Learned estimates of DFT results for known or invented materials (not calculations)

## Fe3Rh2Al (P4/mmm)
ML-r2SCAN meta-GGA results
spin polarisation of current: 62 %

## La3Ni8Hf (No. 225)
ML-r2SCAN meta-GGA results
absorption of a small sphere in water (400 to 700 nm): 12.0 μm²/μm³

## Li5TaMo5Se8 (No. 39)
ML-r2SCAN+rVV10 and r2SCAN results
largest longitudinal d: 3.7 pC/N

## SrAl2Si2 (No. 62)
ML-r2SCAN meta-GGA results
interband ε2 (1.5 eV): 5.85

## V(110) on TiSi(001) (FeB structure)
ML-r2SCAN+rVV10 results
remark: this method failed a lab check
work of adhesion (at most twice the metal's surface energy): 4.11 J/m²

## Zr4O5N2 (No. 108)
ML-r2SCAN meta-GGA results
hole polaron mass: 3.19 m_e

## yttrium scandate (No. 161), oxygen vacancy
ML-r2SCAN, against HSE06's band edges results
defect's deepest level, from the nearer band edge: 2.62 eV

## IrPt6Au (No. 123)
ML-r2SCAN meta-GGA results
log moment slope with log volume: 5.00